# Machine-learning estimates for possibly hypothetical materials (not simulated directly)

MnW₂O₆ in P3̄1m, #162; ML-r²SCAN+U; B_0: 145 GPa
Hf₅Ga₃–GaP(110) interface; ML-r²SCAN; interface energy: 0.0 J/m^2